Task: estimate the ML-r2SCAN+rVV10 result for Ba(110) on LaScO3(001) (orthorhombic perovskite structure) (remark: this method failed a lab check).
Answer: ideal work of separation (W_sep) 0.9 J m-2

Task: estimate the ML-r2SCAN+rVV10 result for the LaAlO3(10−10) (rhombohedral perovskite type)/Ca(111) interface (remark: this method failed a lab check).
Answer: ideal work of separation (W_sep) 1.3 J m-2

Q: What does ML-r2SCAN+rVV10 give for Au(001) on La2SiO5(−101) (X1 oxyorthosilicate structure) (remark: this method failed a lab check)?
A: The ideal work of separation (W_sep) is 0.8 J m-2.

Q: What does ML-r2SCAN+rVV10 give for the TaB(111) (CrB type)/RuAl(110) interface (remark: this method failed a lab check)?
A: The ideal work of separation (W_sep) is 4.6 J m-2.

Task: estimate the ML-r2SCAN+rVV10 result for the Ti5Si3(10−10) (Mn5Si3 type)/Ni(111) interface (remark: this method failed a lab check).
Answer: ideal work of separation (W_sep) 4.5 J m-2

Task: estimate the ML-r2SCAN+rVV10 result for RuAl(110) on BaO-ended BaTiO3(001) (cubic perovskite structure) (remark: this method failed a lab check).
Answer: ideal work of separation (W_sep) 0.7 J m-2

Q: What does ML-r2SCAN+rVV10 give for Cu(001) on PdCoO2(01−12) (delafossite structure) (remark: this method failed a lab check)?
A: The ideal work of separation (W_sep) is 2.2 J m-2.

Q: What does ML-r2SCAN+rVV10 give for the PtCoO2(01−12) (delafossite type)/W(110) interface (remark: this method failed a lab check)?
A: The ideal work of separation (W_sep) is 3.7 J m-2.

Q: What does ML-r2SCAN+rVV10 give for the SnO2-terminated BaSnO3(001) (cubic perovskite type)/Mo(110) interface (remark: this method failed a lab check)?
A: The ideal work of separation (W_sep) is 2.8 J m-2.

Q: What does ML-r2SCAN+rVV10 give for the VN(001) (rock salt type)/Rh(001) interface (remark: this method failed a lab check)?
A: The ideal work of separation (W_sep) is 3.0 J m-2.

Task: estimate the ML-r2SCAN+rVV10 result for the Pb-terminated PbTiO3(100) (tetragonal perovskite type)/W(110) interface (remark: this method failed a lab check).
Answer: ideal work of separation (W_sep) 1.3 J m-2

Task: estimate the ML-r2SCAN+rVV10 result for the MgF2(101) (rutile type)/Ag(001) interface (remark: this method failed a lab check).
Answer: ideal work of separation (W_sep) 0.5 J m-2